Calculated results with some random noise added

Crystal	Case	Method	Remark	Result
baddeleyite-type HfO2	nearest-neighbour pair of W on the Hf sublattice and the S_O substitutional defect	approximate HSE06	some electrons of S_O–W_Hf(-3) may be the host's own; some electrons of W_Hf(-3) may be the host's own; a level of S_O–W_Hf may be missing	pair binding energy at total charge -3 1.17 eV
α-Al2O3	complex of the Cl_O substitutional defect and substitutional La on the Al site at nearest-neighbour separation	approximate HSE06	Cl_O–La_Al(-1) has rearranged away from the named sites; the host may rearrange around Cl_O–La_Al(-1); the host may rearrange around Cl_O(-1)	defect-pair binding energy for Cl_O(-1) + La_Al(0) → Cl_O–La_Al(-1) 1.36 eV